Output of a DFT surrogate for possibly hypothetical materials (not first-principles results)

We ran ML-r²SCAN+rVV10 with HSE06 band edges on ScSi(001)/NaF(100) (remark: this method failed a lab check) and found that its n-type Schottky barrier height is 1.97 eV.

When a TiTe2O6(100) slab [P21/c] is calculated with ML-DFT (r2SCAN), the VBM depth below vacuum is 7.16 eV.

We ran ML-DFT-PBEsol on RuNiAl2Lu [P4/mmm] and found that its bulk modulus B0 is 133 GPa.

When Pt4La2P3 [I-4m2] is calculated with ML-DFT (r2SCAN), the bulk modulus B0 is 148 GPa.

We ran ML-DFT (r2SCAN) on Ga3Ni4Ta [R-3m] and found that its Drude plasma frequency is 3.90 eV.

When Ga5Ca3 [Cmcm] is calculated with ML-DFT (r2SCAN), the Drude plasma frequency is 2.93 eV.

When Zn4AlZrCa3Sr2 [P4/mmm] is calculated with ML-DFT (r2SCAN), the formation enthalpy is -0.18 eV atom⁻¹.

We ran ML-DFT (r2SCAN) on the crystalline Ir3Ta–a-SiO2 interface (remark: a learned potential made the glass) and found that its work of adhesion Wad for rigid separation is 1.63 J/m^2.

We ran ML-r²SCAN+rVV10 on Re(0001)/B-terminated VB2(0001) (remark: this method failed a lab check) and found that its W_sep is 5.10 J/m^2.

We ran ML-DFT (r2SCAN) on AlCo5Fe2 [Pbam] and found that its Drude plasma frequency is 5.18 eV.

We ran ML-r²SCAN+rVV10 on the (111) surface of CsNbP2 [Fd-3m] and found that its surface energy per unit area is 0.69 J/m^2.

When ScAc2N3 [C2/c] is calculated with ML-DFT (r2SCAN), the modulus of rigidity (G) is 46.6 GPa.

We ran ML-r²SCAN+rVV10 on Hf20.7Zr8.5Al7.8O49.2N13.9 glass (remark: a learned potential made the glass) and found that its Young's modulus (Y) is 156 GPa.

We ran ML-DFT (r2SCAN) on amorphous Ge95La5 oxide (remark: a learned potential made the glass) and found that its εs is 6.68.

We ran ML-r²SCAN+rVV10 with HSE06 band edges on Cu(111)/Y2Si2O7(110) and found that its n-type Schottky barrier height is 2.59 eV.

When Se-As-Sb glass (37 at.% As and 16 at.% Sb, balance Se) is calculated with ML-hybrid DFT (HSE06) (remark: a learned potential made the glass), the estimated band gap excluding tail states is 1.91 eV.